Estimated by a model fitted to DFT

Calculations on substitutional indium on the aluminum site neighboring substitutional tantalum on the aluminum site in alpha-aluminium oxide with estimated HSE06 hybrid DFT (remark: shallow levels aren't counted) yield a donor level (0/+) above E<sub>v</sub> of 5.7 eV. With surrogate r2SCAN meta-GGA, we obtain for diffusion of oxygen-site sulfur via oxygen vacancies in polar orthorhombic hafnium dioxide (-2 charge state) a migration barrier of 3.17 eV. Calculations on substitutional arsenic on the zirconium site neighboring interstitial lithium in monoclinic zirconium oxide in P2<sub>1</sub>/c with estimated HSE06 hybrid DFT (remark: shallow levels aren't counted) yield a transition level (2-/0) above E<sub>v</sub> of 4.25 eV.